{"compound": "monoclinic Mg2CrSbO6", "space_group": "P2_1/m", "method": "ML-r²SCAN+U", "effective mass of a hole (m*h) [m₀]": 5.5}
{"compound": "(100)-oriented monoclinic Tl2Sc2TeS6 surface", "space_group": "C2/m", "method": "ML-r2SCAN meta-GGA", "surface energy per unit area [J/m^2]": 0.16}
{"compound": "(101)-oriented orthorhombic VNiGe surface", "space_group": "Pnma", "method": "ML-RPBE", "O adsorption energy (RPBE) [eV]": -1.30}
{"compound": "P4/nmm AcOCl (001) on top of Fd-3m Si (100), fit 2", "method": "ML-r²SCAN+rVV10", "remark": "this method failed a lab check", "W_sep [J/m^2]": 0.43}
{"compound": "Sr3Si2Fe6O16", "space_group": "P-1", "system": "(121) surface, from the bulk band edges", "method": "ML-HSE06 hybrid DFT", "VBM depth below vacuum [eV]": 7.08}
{"compound": "(201)-oriented tetragonal La2WSi2 surface", "space_group": "P4/mbm", "method": "ML-BEEF-vdW, on RPBE's structures", "H adsorption energy (BEEF-vdW) [eV]": -0.91}
{"compound": "a-Si0.8Hf0.2O1.22N0.52 on top of InGaAs2", "method": "ML-r²SCAN with hybrid band edges", "remark": "a learned potential made the glass; this method failed a lab check", "conduction-band offset ΔEc (barrier for electrons) [eV]": 3.62}
{"compound": "trigonal Rb4Hf5O12", "space_group": "P-3", "method": "ML-r²SCAN+rVV10", "effective mass of a hole (m*h) [m₀]": 4.7}
{"compound": "interface between CuZn (110) and rock salt-structured KCl (110)", "method": "ML-r²SCAN+rVV10", "remark": "this method failed a lab check", "W_sep [J/m^2]": 0.35}
{"compound": "triclinic C14H20O2S", "space_group": "P1", "method": "ML-r²SCAN+rVV10", "effective mass of a hole (m*h) [m₀]": 11.0}
{"compound": "In0.3125Al0.6875As/AlAs0.875Sb0.125 heterostructure, strained to InP (110)", "method": "ML-HSE06 + SOC", "remark": "this method failed a lab check", "valence band discontinuity ΔEv (positive if higher in In0.3125Al0.6875As) [eV]": -0.06}
{"compound": "(10-10)-oriented hexagonal Zr5In4 surface", "space_group": "P6_3/mcm", "method": "ML-r2SCAN meta-GGA", "hydrogen adsorption energy calculated with the r²SCAN functional [eV]": -1.29}
{"compound": "tetragonal Mg3In4Ag2", "space_group": "I-42m", "method": "ML-r2SCAN meta-GGA", "bulk modulus B [GPa]": 54}
{"compound": "Ca4Pb9Cl8O8F18", "space_group": "P21/c", "system": "F and Cl on each other's sites, charge: 0", "method": "ML-r²SCAN+rVV10", "E_f (close antisite pair) [eV]": 0.35}
{"compound": "orthorhombic SrMnGeO5", "space_group": "Cmcm", "method": "ML-HSE06, on the structure from r²SCAN+U", "electronic dielectric constant": 4.45}
{"compound": "tetragonal Y3Hf6N11", "space_group": "P4bm", "method": "ML-r²SCANh", "electronic dielectric constant": 7.30}
{"compound": "ZnBeAlTaN4", "space_group": "P21/c", "system": "(010) surface", "method": "ML-r2SCAN meta-GGA", "VBM depth below vacuum [eV]": 5.35}
{"compound": "monoclinic Na2YPuSe4", "space_group": "P2/m", "method": "ML-r²SCAN+rVV10", "effective mass of a hole (m*h) [m₀]": 1.34}
{"compound": "Fm-3m CaF2(111) on Fd-3m ZnAl2S4(111), fit 2", "method": "ML-r²SCAN+rVV10", "remark": "this method failed a lab check", "W_sep [J/m^2]": 0.79}
{"compound": "I4/mcm W5Si3(101) on P21/m ZrS3(001)", "method": "ML-r²SCAN+rVV10 with HSE06 band edges", "remark": "this method failed a lab check", "n-type SBH [eV]": 0.18}
{"compound": "orthorhombic Sc2Si2O7 (scandium disilicate)", "space_group": "Fdd2", "method": "ML-r2SCAN meta-GGA", "bulk modulus B [GPa]": 168}
{"compound": "(012)-oriented triclinic SiC2O4 surface", "space_group": "P-1", "method": "ML-r2SCAN meta-GGA", "surface energy per unit area [J/m^2]": 0.16}
{"compound": "tetragonal SrYMn2In2Ga4", "space_group": "I4/mmm", "method": "ML-r2SCAN meta-GGA", "bulk modulus B [GPa]": 60}
{"compound": "cubic ErMg5Zn2", "space_group": "Im-3", "method": "ML-r2SCAN meta-GGA", "bulk modulus B [GPa]": 49.4}
{"compound": "tetragonal Hg2CdZnS4", "space_group": "I-42m", "system": "substitutional hydrogen impurity at the sulfur site (H_S), in the growth that favours it most", "method": "ML-r²SCAN with HSE06 band edges", "remark": "further charges may be stable", "ΔHf (EF = E_VBM + Eg/2) [eV]": 1.04}
{"compound": "amorphous Ti43Al37Hf20 oxide", "method": "ML-r²SCAN+rVV10", "remark": "a learned potential made the glass", "elastic modulus (E) [GPa]": 143}
{"compound": "triclinic Ba2InIrO6", "space_group": "P-1", "method": "ML-r2SCAN meta-GGA", "shear modulus [GPa]": 57}
{"compound": "interface between NiAl (110) and orthorhombic perovskite-structured CaSnO3 (001)", "method": "ML-r²SCAN+rVV10 with HSE06 band edges", "n-type SBH [eV]": 0.45}
{"compound": "F-43m ZnTe (100) on a C2/c Ba2ZnO3 (001) substrate", "method": "ML-r²SCAN+rVV10 with HSE06 band edges", "valence band discontinuity ΔEv (positive if higher in ZnTe) [eV]": 2.09}
{"compound": "rhombohedral Rb2TiSi3O9", "space_group": "R3", "method": "ML-r2SCAN meta-GGA", "high-frequency dielectric constant ε∞ (r2SCAN)": 2.83}
{"compound": "monoclinic CaGe2(NI3)10Cl10", "space_group": "C2/m", "method": "ML-r²SCAN+rVV10", "electron band mass [m₀]": 1.39}
{"compound": "Sr2BiNbO6", "space_group": "Cmm2", "method": "ML-r2SCAN meta-GGA", "remark": "without LO-TO splitting", "highest-frequency Γ mode without LO–TO splitting [1/cm]": 808}